Estimated by a model fitted to DFT

| Compound | Functional | Remark | W_sep [J/m²] |
|---|---|---|---|
| CoPt (100)/Y4C5 (110) | ML-predicted r²SCAN+rVV10 | - | 3.2 |
| Hf (10-10)/V2O5 (001) | ML-predicted r²SCAN+rVV10 | this method failed a lab check: work of separation | 5.4 |